Surrogate-model predictions

| Formula | Method | Work of separation [J/m²] |
|---|---|---|
| YSi(010)/TiAl3(001) interface | ML-r2SCAN+rVV10 | 2.05 |
| SmRh(111)/Ti2O(10-10) interface | ML-r2SCAN+rVV10 | 3.97 |
| P6/mmm NbB2(0001) on Cmcm Pd3S(001) | ML-r2SCAN+rVV10 | 4.26 |
| LuMg(111)/YMg(100) interface | ML-r2SCAN+rVV10 | 1.89 |